Calculated results with some random noise added

crystal & space group & case & method & remark & result \\
\hline
AlN (aluminum nitride) & - & S–Zn complex (S$_\text{N}$–Zn$_\text{Al}$) & approximate HSE & - & binding energy of the complex (neutral defects, positive if bound) 5.55 eV \\
rutile tin dioxide & - & Sb–H complex (Sb$_\text{Sn}$–H$_\text{i}$) & approximate HSE & - & binding energy of the complex (neutral defects, positive if bound) -0.1 eV \\
Si (silicon) & - & S–S complex (S$_\text{Si}$–S$_\text{Si}$) & approximate HSE & - & binding energy of the complex (S$_\text{Si}^{+}$ + S$_\text{Si}^{+}$ ⇌ (S$_\text{Si}$–S$_\text{Si}$)$^{2+}$, positive if bound) 2.23 eV \\
GaAs (gallium arsenide) & - & Cu–In complex (Cu$_\text{Ga}$–In$_\text{Ga}$) & approximate HSE & - & binding energy of the complex (Cu$_\text{Ga}^{0}$ + In$_\text{Ga}^{0}$ ⇌ (Cu$_\text{Ga}$–In$_\text{Ga}$)$^{0}$, positive if bound) 0.15 eV \\
corundum (alumina) & - & Ca–Ge complex (Ca$_\text{Al}$–Ge$_\text{Al}$) & approximate HSE & - & binding energy of the complex (E$_{F}$ at midgap, positive if bound) 0.8 eV \\
beta-gallium oxide & C2/m & Mg–S complex (Mg$_\text{Ga}$–S$_\text{O}$) & approximate HSE & - & charge-state transition level (3+/+) referenced to the VBM 1.42 eV \\
Ge & Fd-3m & Br migration by the interstitial mechanism, diamond-cubic, charge +1 & approximate r²SCAN & - & migration barrier for 3D diffusion 1.43 eV \\
4H-silicon carbide & - & Cl–F complex (Cl$_\text{C}$–F$_\text{i}$) & approximate HSE & at or just beyond a band edge in HSE06 & charge-state transition level (-/2-) under the CBM 0.11 eV \\